Surrogate-model predictions

AgMg(110)/Ti-terminated Ti<sub>2</sub>AlN(0001) (211 MAX structure) was studied in ML-predicted r2SCAN+rVV10 (remark: this method has passed no lab check, and failed one on pairs that react), where its separation work equals 3.3 J/m². NbBO<sub>4</sub>(110) with a TiO<sub>2</sub>(101) (P4<sub>2</sub>/mnm) overlayer was studied in ML-predicted r2SCAN+rVV10, where its ideal work of separation (W<sub>sep</sub>) equals 1.7 J/m².